MoNi$_{3}$ deposited on GaSb(001) | ML-r2SCAN with HSE06 band edges (remark: this method failed a lab check) | n-type barrier height: 0.4 eV
ScIn$_{3}$ deposited on CdS(10$\bar{1}$0) | ML-r2SCAN with HSE06 band edges (remark: this method failed a lab check) | n-type barrier height: -0.1 eV
ZrRu deposited on c-BN(001) | ML-r2SCAN with HSE06 band edges (remark: this method failed a lab check) | n-type barrier height: 3.3 eV
NbNi$_{3}$ deposited on AlN(000$\bar{1}$) | ML-r2SCAN with HSE06 band edges (remark: this method failed a lab check) | n-type barrier height: 2.6 eV
BePd deposited on 4H-SiC(000$\bar{1}$) | ML-r2SCAN with HSE06 band edges (remark: this method failed a lab check) | n-type barrier height: 1.2 eV
Ti$_{3}$Ga deposited on ZnO(10$\bar{1}$0) | ML-r2SCAN with HSE06 band edges (remark: this method failed a lab check) | n-type barrier height: -0.3 eV
Zr$_{3}$Ga$_{2}$ deposited on InAlAs$_{2}$(001) | ML-r2SCAN with HSE06 band edges (remark: this method failed a lab check) | n-type barrier height: 0.5 eV
Pt$_{2}$Si deposited on Ge(111) | ML-r2SCAN with HSE06 band edges (remark: this method failed a lab check) | n-type barrier height: 0.7 eV
HfRu deposited on AlGaAs$_{2}$(001) | ML-r2SCAN with HSE06 band edges (remark: this method failed a lab check) | n-type barrier height: 0.8 eV
HfGa$_{2}$ deposited on AlSb(001) | ML-r2SCAN with HSE06 band edges (remark: this method failed a lab check) | n-type barrier height: 0.9 eV
MoRh$_{3}$ deposited on 3C-SiC(110) | ML-r2SCAN with HSE06 band edges (remark: this method failed a lab check) | n-type barrier height: 0.7 eV
Pd$_{2}$Ga deposited on Ge(001) | ML-r2SCAN with HSE06 band edges (remark: this method failed a lab check) | n-type barrier height: 0.6 eV